# Estimates from a network trained on simulations for known or invented materials (not simulated directly)

[ML-r2SCAN+rVV10] Na4InGa3Bi2Sb14 in Pm: formation energy from the elements = -0.20 eV per atom